Estimates, from a fitted model

# ML-estimated band gap [electronvolts]; ML-estimated modulus of elasticity [GPa]; ML-estimated formation enthalpy per atom [eV atom⁻¹]; ML-estimated melting point [kelvin]
K1.9Tl0.1MnSe2 | 2.44 26.4 -1.22 1100
Cu$_{2.05}$Mn$_{0.98}$Sn$_{0.792}$Ge$_{0.198}$S$_{4}$ | 1.69 66 -0.59 1100
Ag$_{3}$P$_{0.7}$As$_{0.3}$Se$_{3}$ | 1.87 22.6 -0.15 800
CdSc$_{2}$O$_{4}$ | 4.60 165 -3.20 2300
Cu$_{2}$HgSn$_{0.87}$Si$_{0.13}$S$_{4}$ | 1.03 66 -0.40 1100
ZnPrAsS | 1.29 95 -1.38 1700
ZnNa$_{4}$P$_{2}$ | 1.67 33.6 -0.50 1100
Nb$_{3}$Br$_{7.6}$I$_{0.4}$ | 0.50 36.5 -1.11 980
BiCdIO$_{2}$ | 2.57 54 -1.13 1100
SrH$_{4}$I$_{2}$O$_{8}$ | 4.23 45.7 -1.10 760
Ba$_{3}$P$_{2}$S$_{8}$ | 3.44 48.1 -1.53 1400
Y$_{0.85}$Gd$_{0.15}$Zn$_{3}$As$_{3}$ | 0.59 96 -0.66 1500
K$_{0.92}$Na$_{0.08}$Ag$_{2}$PS$_{4}$ | 2.91 38.2 -0.59 970
SnSr$_{2}$RbH$_{3}$I$_{4}$ | 2.88 22.7 -1.14 830
CeAl$_{3}$S$_{6}$ | 2.39 68 -1.66 1600
Ga$_{0.93}$Sb$_{1.07}$Te$_{0.003}$ | 0.65 79 -0.20 910
NdOI | 4.45 56 -2.98 1700
GaSb0.9As0.1 | 0.65 83 -0.23 970
Ca$_{2}$SnTe$_{0.05}$S$_{3.95}$ | 2.26 46.9 -1.58 1400
CeCsGeS$_{4}$ | 2.71 36.4 -1.57 1400
Bi4BrO4F3 | 3.21 77 -1.73 1000
PbZr0.38Ti0.62O3 [P4mm] | 3.63 108 -2.58 1400
Pt$_{2}$CrKO$_{6}$ | 1.70 94 -1.29 1600
MgIn$_{1.8}$Gd$_{0.2}$Se$_{2}$S$_{2}$ | 2.26 51 -1.07 1300